Estimates, from a fitted model

For each compound: ML-estimated band gap [eV]; ML-estimated volume per atom [Å³]
Zn0.88Mn0.12Ga2Se4: 2.41 24.1
Zn0.92Cu0.08Te: 1.86 27.7
GaNb3.8Nd0.2S8 [F-43m]: 0.14 19.41
Zn0.1Pb0.9O2: 1.77 13.64
Ag2Al2SeTe3: 2.21 28.0
HfTe3Tl2: 0.42 32.0
Cu0.2Co1.8SiO4: 3.33 10.47
PRbS4Sr: 3.89 26.9